Estimated by a model fitted to DFT

Compound & Space group & System & Functional & Remark & Result \\
\hline
rhombohedral YOF & - & Ru_int with charge 0 & ML-estimated r2SCAN & - & activation energy for migration 1.71 eV \\
θ-Al2O3 & - & Mn_i with charge +1 & surrogate r2SCAN & - & energy barrier for diffusion (excluding formation) 0.43 eV \\
rutile GeO2 & P42/mnm & N at an O site paired with an extra, interstitial Li atom & ML-estimated HSE06 & - & binding energy (positive if they attract) (Fermi level at the conduction band's bottom) 0.7 eV \\
bixbyite In2O3 & - & Ca-on-In substitution immediately neighbouring substitutional N on the O site & surrogate HSE06 & - & association energy for Ca_In(-1) + N_O(0) → Ca_In–N_O(-1) -0.11 eV \\
β-Ga2O3 & - & N at an interstitial site in the first coordination shell of Te at a site normally held by O & ML-predicted HSE06 & shallow levels aren't counted & +3/+1 level, VBM-referenced 1.51 eV \\
Hf0.5Zr0.5O2 in hafnia's polar orthorhombic form, with Hf and Zr in alternate (001) planes & - & interstitial N next to interstitial Zr & surrogate HSE06 & shallow levels aren't counted & position of the +5/+3 level above the VBM 1.68 eV \\
4H-SiC & - & complex of Sc on the Si sublattice and Cl occupying one Si site at nearest-neighbour separation & surrogate HSE06 & shallow levels aren't counted & energy of the +2/+1 transition above the valence band top 1.23 eV \\
wurtzite AlN & P63mc & nearest-neighbor pair of a vacant nitrogen site and strontium substituting for aluminum & ML-HSE06 & shallow levels aren't counted & ε(+1/0) above the valence band maximum 1.87 eV \\
bulk hexagonal BN & - & Ta occupying one B site and Mo substituting for B on neighbouring sites & surrogate HSE06 & - & binding energy (attraction positive) for Mo_B(-1) + Ta_B(-1) → Mo_B–Ta_B(-2) 1.63 eV \\
LiTaO3 & - & S interstitial with charge +2, rhombohedral & ML-predicted r2SCAN & - & diffusion barrier 1.17 eV \\
HfO2 & Pca21 & first-neighbour pair formed by Sc substituting for Hf and N at a site normally held by O & ML-predicted HSE06 & shallow levels aren't counted & position of the +3/+2 level above the VBM 1.34 eV \\
monoclinic ZrO2 & P21/c & missing Zr atom next to an extra, interstitial Ni atom & ML-estimated HSE06 & shallow levels aren't counted & thermodynamic charge transition level (-3/-4) from the valence band 4.39 eV \\